Crystal & Symmetry & Theory & Remark & Result \\
\hline
ZnH2 & I-42d & ML-hybrid DFT (HSE06) & - & estimated band gap 4.56 eV \\
RuP$_{4}$ (ruthenium tetraphosphide) & P$\bar{1}$, No. 2 & ML-evGW0 & - & estimated band gap 1.59 eV \\
Ca$_{14}$As$_{2}$P$_{5}$I$_{3}$Cl$_{4}$ & R$\bar{3}$m, No. 166 & ML-r2SCAN+rVV10 & - & hole mass 1.79 m_e \\
melt-quenched amorphous (SiO$_{2}$)$_{0.88}$(MgO)$_{0.12}$ & - & ML-DFT (r2SCAN) & a learned potential made the glass & estimated gap with tail states 4.74 eV \\
Rh$_{3}$Mo$_{6}$SiN$_{2}$ & R32, No. 155 & ML-DFT (r2SCAN) & - & estimated band gap 0.00 eV \\
RuAl(110) on Nb2C(01−12) (anti-CdI2 structure) & - & ML-r2SCAN+rVV10 & this method failed a lab check & work of separation 3.76 J/m² \\
CuC6O4N6H4 & P21/c & ML-r2SCAN and r2SCAN+rVV10 & - & static dielectric constant 4.61 \\
Cr(110)–rutile-structured SnO$_{2}$(101) interface & - & ML-r2SCAN+rVV10 & this method failed a lab check & work of separation 3.72 J/m² \\